Surrogate-model predictions

ML-HSE06 gives the C_Si-Te_C pair in 3C-SiC (space group F-43m) a stabilization energy of the pair in C_Si(0) + Te_C(+2) + 2 e⁻ → C_Si–Te_C(0) of 1.72 eV.